{"formula": "TaTiSiOx glass (Ta:Ti:Si = 67:20:13)", "xc": "ML-r2SCAN meta-GGA", "remark": "a learned potential made the glass", "static relative permittivity εr": 17.1}
{"formula": "Na3AlH6", "sg": "Fm-3m", "case": "(110) surface", "xc": "ML-r2SCAN meta-GGA", "surface energy σ [J m⁻²]": 0.42}
{"formula": "ZnZrHf2N", "sg": "Cmcm", "xc": "ML-DFT (PBEsol)", "resistivity ρ at 300 K [μΩ cm]": 42.4}
{"formula": "P2O5(100) deposited on Sb2Se3(100)", "xc": "ML-r2SCAN+rVV10", "remark": "this method failed a lab check", "separation work [J m⁻²]": 0.15}